According to ML-r2SCAN with HSE06 band edges, O_i in triclinic SrLa6O4(PO4)4 (space group #2) (remark: further charges may be stable) has a trap level Et − Ev (+/0) of 0.98 eV.

At the ML-DFT-HSE06 level, Ca_i in trigonal CaMn2As2 (space group #164) (remark: further charges may be stable) shows a trap level Et − Ev (+/0) of 1.25 eV.

At the ML-r2SCAN+rVV10 with HSE06 band edges level, interstitial Sr in ZrSrO3 (space group P21/m) (remark: further charges may be stable) shows a trap level Et − Ev (+/0) of 4.99 eV.

At the ML-r2SCAN+rVV10 with HSE06 band edges level, Zr_P in rhombohedral phosphorus trichloride (space group #148) (remark: further charges may be stable) shows a trap level Et − Ev (+/0) of 2.74 eV.

According to ML-DFT-HSE06, Sr on Ag's site in AgRhO2 (space group R-3m) (remark: further charges may be stable) has a trap level Et − Ev (+/0) of 2.11 eV.

At the ML-DFT-HSE06 level, S on O's site in SbCuW2O8 (space group P-1) (remark: further charges may be stable) shows a trap level Et − Ev (+/0) of 0.31 eV.

According to ML-r2SCAN with HSE06 band edges, Hf_Ti in hexagonal Mg2Ti3O8 (space group #186) (remark: further charges may be stable) has a trap level Et − Ev (+/0) of 0.90 eV.

At the ML-DFT-HSE06 level, an Y antisite on the Ra site in Ra₂YInCl₅F₅ (space group P1̄) (remark: further charges may be stable) shows a trap level Et − Ev (+/0) of 4.16 eV.